Approximate values from a learned model for known or invented materials (not first-principles results).

InGeS3 (P-31m) was studied in ML-r2SCAN+rVV10 (remark: without LO-TO splitting), where its highest phonon wavenumber at q = 0 (without LO–TO splitting) equals 405 cm-1. Within ML-DFT (r2SCAN), the Ti2WV3(20-25) surface (R-3) is found to have a surface formation energy of 2.49 J/m². A dilute Ti solute in bcc elemental chromium was studied in ML-DFT (r2SCAN), where its ΔH_sol (elemental solute reference) equals 0.39 eV. CrGa2CuC4O12 (P-1) was studied in ML-r2SCAN+U, where its E_form equals -1.64 eV/atom.